A fitted model's guesses for materials that may not exist (not simulated directly)

Lu4Sc4AuAl7O24 [P-1] | ML-HSE06 hybrid DFT | static dielectric constant 17